BaZrTeO6 in P312, #149, T = 300 K
functional: ML-r2SCAN meta-GGA
κph ∥ c: 2.78 W m-1 K-1

Al(111) on Sr-ended SrHfO3(101) (orthorhombic perovskite structure)
functional: ML-r2SCAN+rVV10
remark: this method failed a lab check
angle of contact: 87 degrees